Learned estimates of DFT results for known or invented materials

* ScFe2Ag3Ge4 (P-62m): ML-r2SCAN meta-GGA vibrational contribution to the free energy at 1000 K -434 meV atom⁻¹
* SrNb₂O₃(VO₄)₂ (R3̄m): ML-r2SCAN+SOC magnitude of the conduction-band spin splitting 0.0 meV
* RbCaLaBr₆ (P3̄1c): ML-r2SCAN+rVV10 shifted to the HSE06 gap refractive index perpendicular to the c axis at 589 nm 1.71
* Ba₂SnMo₅N₆ (Cmce): ML-r2SCAN meta-GGA maximum Drude plasma frequency 2.94 eV
* Y₃Cu₃Sb₄ (I4̄3d), Zr_Y center: ML-DD-RSH-CAM (remark: further charges may be stable) (+1/0) defect level below the bottom of the conduction band 0.00 eV
* Fddd TiGe2(010) on Fm-3m ErAs(100): ML-r2SCAN+rVV10 work function of TiGe₂ minus that of ErAs 0.56 eV
* Sr₂Dy₈CdCu₃Ag₂ (C2/m): ML-r2SCAN meta-GGA elastic constant C12 32 GPa
* VTe₁₂Pb₄W₃ (Pnma): ML-r2SCAN+rVV10 root mean square (RMS) electron velocity on the Fermi surface 2.69 ×10⁵ m/s